At the ML-r²SCAN and r²SCAN+rVV10 level, BAl3Sb4 (P-43m) shows a static dielectric constant ε0 of 12.5.

At the ML-r²SCAN level, a (010)-oriented surface of Ag2Cu2SeO6 (C2/m) (from the bulk band edges) shows an ionization energy of 5.34 eV.